None of the values below was calculated or measured; each is a machine-learned estimate of what the named method would yield. Some random noise has been added.

Using estimated HSE06 hybrid DFT, we find that the sequential binding energy (energy with which the preformed neutral cluster holds one further neutral interstitial) for a single lithium interstitial trapped by the Sb3V cluster in diamond-cubic Ge (Fd-3m) is 0.9 eV.
Based on estimated HSE06 hybrid DFT, the binding energy (positive if they attract) (between neutral defects) for a vacancy of Si next to interstitial Ti in diamond cubic Si (Fd-3m) is estimated at 3.3 eV.
The total binding energy that estimated HSE06 hybrid DFT assigns to the vacancy-centred Se2As2V cluster in diamond-cubic Ge (Fd-3m) (remark: all defects neutral) is 7.3 eV.
The estimated HSE06 hybrid DFT number for the association energy (positive means attraction) for neutral defects of rhenium at a substitutional site neighboring interstitial vanadium in Si is 2.27 eV.
The estimated HSE06 hybrid DFT association energy (neutral defects, positive if bound) for a nearest-neighbor F_i–Hf_i pair in diamond-cubic Ge (Fd-3m, cubic) is 1.9 eV.
For the attachment energy (one extra neutral interstitial joining a neutral cluster, positive if bound) of the B2V cluster in diamond-cubic Ge (Fd$\bar{3}$m) after capturing the fluorine interstitial, estimated HSE06 hybrid DFT yields 2.8 eV.
The value we adopt for the estimated HSE06 hybrid DFT binding energy (positive if they attract) (between neutral defects) of F on Ge's site next to interstitial Ni in diamond-cubic Ge (Fd-3m) is about 1.96 eV.
Next is a vacant site bordered by one S and one B in substitutional positions in germanium, where estimated HSE06 hybrid DFT puts the total binding energy (neutral cluster relative to all its separate neutral parts, positive if bound) at about 2.3 eV.
Estimated HSE06 hybrid DFT puts the binding energy E$_b$ for neutral defects (positive if bound) for a defect pair of oxygen substituting for silicon and the gold interstitial in zinc-blende SiGe (atomically ordered alloy) at 1.9 eV.
In this work, the binding energy (energy cost of separating the pair) for neutral pair from neutral constituents for a hafnium interstitial complexed with an aluminum interstitial in zinc blende Si₀.₅Ge₀.₅ (F4̄3m, an ordered alloy) at the estimated HSE06 hybrid DFT level is 0.99 eV.
We report the estimated HSE06 hybrid DFT interstitial trapping energy (energy before capture minus energy after, neutral charge states throughout) for a monovacancy with four Sn substituted in its first shell in diamond-cubic Ge (Fd-3m) with one aluminum atom in an interstitial position attached as 3.4 eV.
The estimated HSE06 hybrid DFT trap binding energy (last interstitial only, all species neutral, positive if trapped) for interstitial cobalt bound to a monovacancy with one P substituted in its first shell in diamond cubic Si (Fd-3m) is 3.8 eV.
